{"compound": "Pt2Ge3 (100) [Pnma]/GeAsSe (001) [Pnna] stack", "method": "ML-r²SCAN+rVV10", "remark": "this method failed a lab check", "W_sep [J/m²]": 0.80}